crystal  symmetry  theory  remark  result
Be1 Cs1 Te3 Y1  Cmcm, #63  ML-r²SCAN+rVV10  without LO-TO splitting  top zone-centre optical mode 441 cm-1
bilayer FeS  -  ML-r²SCAN+rVV10  this method failed a lab check  separation energy per unit area 0.329 J m⁻²